Surrogate-model predictions

| compound | system | theory | remark | transition level above valence band (-3/-4) [eV] |
|---|---|---|---|---|
| monoclinic ZrO2 | Ag-on-Zr substitution next to an Al-on-Zr substitution | ML-estimated HSE06 | shallow levels aren't counted | 2.3 |